{"formula": "Ga11AlO18", "sg": "P3", "case": "at 300 K", "xc": "ML-r2SCAN", "median speed of heat-carrying phonons [km/s]": 4.0}
{"formula": "Mg2Mn4In12Se3S21", "sg": "P-1, triclinic", "case": "calculated at 300 K", "xc": "ML-r²SCAN+rVV10", "median speed of heat-carrying phonons [km/s]": 2.3}
{"formula": "Cu2GaPSe4", "sg": "I-4", "case": "at 300 K", "xc": "ML-r2SCAN", "median speed of heat-carrying phonons [km/s]": 2.2}
{"formula": "BaSiF6", "sg": "R-3m", "case": "at 300 K", "xc": "ML-r2SCAN", "median speed of heat-carrying phonons [km/s]": 2.4}
{"formula": "AlSiS3", "sg": "P-1", "case": "at 300 K", "xc": "ML-r²SCAN+rVV10", "median speed of heat-carrying phonons [km/s]": 3.7}
{"formula": "BaZrO2Te", "sg": "P4mm, tetragonal", "case": "calculated at 300 K", "xc": "ML-r2SCAN", "median speed of heat-carrying phonons [km/s]": 2.4}
{"formula": "Co2FeO5", "sg": "Pnma, orthorhombic", "case": "calculated at 300 K", "xc": "ML-r²SCAN+U", "median speed of heat-carrying phonons [km/s]": 3.9}
{"formula": "Cs3Ga2F9", "sg": "C2/c, monoclinic", "case": "calculated at 300 K", "xc": "ML-r2SCAN", "median speed of heat-carrying phonons [km/s]": 1.5}
{"formula": "Mg2MnTaO6", "sg": "P1, triclinic", "case": "calculated at 300 K", "xc": "ML-r²SCAN+U", "median speed of heat-carrying phonons [km/s]": 3.6}
{"formula": "Sc7BBr12", "sg": "R3, rhombohedral", "case": "calculated at 300 K", "xc": "ML-r2SCAN", "median speed of heat-carrying phonons [km/s]": 2.0}
{"formula": "NaMg3F7", "sg": "C2/c, monoclinic", "case": "calculated at 300 K", "xc": "ML-r2SCAN", "median speed of heat-carrying phonons [km/s]": 3.1}
{"formula": "Sr8GeSb8Ru7O48", "sg": "P-1, triclinic", "case": "calculated at 300 K", "xc": "ML-r2SCAN", "median speed of heat-carrying phonons [km/s]": 2.7}
{"formula": "HfCdSe3O4", "sg": "P2", "case": "at 300 K", "xc": "ML-r2SCAN", "median speed of heat-carrying phonons [km/s]": 1.8}
{"formula": "KBiO2", "sg": "C2/c, monoclinic", "case": "calculated at 300 K", "xc": "ML-r2SCAN", "median speed of heat-carrying phonons [km/s]": 1.8}
{"formula": "TaVO2N2", "sg": "C2/m", "case": "at 300 K", "xc": "ML-r2SCAN", "median speed of heat-carrying phonons [km/s]": 3.1}
{"formula": "Ba2Al2GeO7", "sg": "P21, monoclinic", "case": "calculated at 300 K", "xc": "ML-r2SCAN", "median speed of heat-carrying phonons [km/s]": 2.8}
{"formula": "Cs12ScTi3BiO15", "sg": "R3c", "case": "at 300 K", "xc": "ML-r2SCAN", "median speed of heat-carrying phonons [km/s]": 1.4}
{"formula": "Ca2YbNbO6", "sg": "P21/c, monoclinic", "case": "calculated at 300 K", "xc": "ML-r2SCAN", "median speed of heat-carrying phonons [km/s]": 3.1}
{"formula": "thallic chloride", "sg": "P312, trigonal", "case": "calculated at 300 K", "xc": "ML-r²SCAN+U+rVV10", "median speed of heat-carrying phonons [km/s]": 1.3}
{"formula": "Cs2BiMoO4(PO4)", "sg": "Ibca, orthorhombic", "case": "calculated at 300 K", "xc": "ML-r2SCAN", "median speed of heat-carrying phonons [km/s]": 1.5}
{"formula": "FeAs(CN)6", "sg": "Fm-3m", "case": "at 300 K", "xc": "ML-r2SCAN", "median speed of heat-carrying phonons [km/s]": 3.7}
{"formula": "BaV2O(PO4)2", "sg": "Pnma", "case": "at 300 K", "xc": "ML-r²SCAN+U", "median speed of heat-carrying phonons [km/s]": 2.4}
{"formula": "K4BaCaSn4S8", "sg": "P-1", "case": "at 300 K", "xc": "ML-r²SCAN+rVV10", "median speed of heat-carrying phonons [km/s]": 1.8}
{"formula": "aluminum orthoniobate", "sg": "P-1, triclinic", "case": "calculated at 300 K", "xc": "ML-r2SCAN", "median speed of heat-carrying phonons [km/s]": 3.8}
{"formula": "Sr2ZnSn11PbO27", "sg": "P-1, triclinic", "case": "calculated at 300 K", "xc": "ML-r2SCAN", "median speed of heat-carrying phonons [km/s]": 2.6}
{"formula": "Sr7Y7BeGa9O32", "sg": "P-1, triclinic", "case": "calculated at 300 K", "xc": "ML-r2SCAN", "median speed of heat-carrying phonons [km/s]": 3.3}
{"formula": "ZnCr5S8", "sg": "I-4m2, tetragonal", "case": "calculated at 300 K", "xc": "ML-r2SCAN", "median speed of heat-carrying phonons [km/s]": 3.2}
{"formula": "Na2CuSb", "sg": "Cmcm, orthorhombic", "case": "calculated at 300 K", "xc": "ML-r²SCAN+rVV10", "median speed of heat-carrying phonons [km/s]": 1.9}
{"formula": "IrAsS4", "sg": "C2/m", "case": "at 300 K", "xc": "ML-r²SCAN+rVV10", "median speed of heat-carrying phonons [km/s]": 3.3}
{"formula": "magnesium fluosilicate", "sg": "R-3m, rhombohedral", "case": "calculated at 300 K", "xc": "ML-r2SCAN", "median speed of heat-carrying phonons [km/s]": 3.6}
{"formula": "orthorhombic bismuth chromite", "case": "calculated at 300 K", "xc": "ML-r²SCAN+U", "median speed of heat-carrying phonons [km/s]": 2.1}
{"formula": "K2ZnF4", "sg": "I4/mmm", "case": "at 300 K", "xc": "ML-r²SCAN+U", "median speed of heat-carrying phonons [km/s]": 2.6}